Machine-learning estimates.

amorphous hafnium silicon oxynitride (Hf0.76Si0.24O0.938N0.708) / ML-r2SCAN (remark: a learned potential made the glass) / static dielectric constant: 19.2
amorphous W64H36 at 1.891 g/cm³ / ML-r2SCAN (remark: a learned potential made the glass) / static dielectric constant: 15.6
PbZr0.25Ti0.75O3/Na0.5Ag0.5TaO3 interface grown on PrScO3(001) / an ML model of a dielectric-dependent hybrid+SOC (remark: this method failed a lab check) / hole barrier from the first layer into the second: 0.59 eV
C32H16I2N8Sn (space group P-1) / ML-r2SCAN and r2SCAN+rVV10 / static dielectric constant: 5.43
Zr5InGa2 (space group I4/mcm), (112) surface / ML-r2SCAN+rVV10 / work function: 3.74 eV
amorphous Ge0.6Mg0.4O1.6 on Ge / ML-r2SCAN with hybrid band edges (remark: a learned potential made the glass; this method failed a lab check) / electron barrier: 1.55 eV
amorphous S30Se70 / ML-r2SCAN+D3 (remark: a learned potential made the glass) / predicted gap without tail states: 1.84 eV
monolayer h-BN on Pt(110) / ML-r2SCAN+rVV10 with HSE06 band edges (remark: this method failed a lab check) / electron barrier: 2.89 eV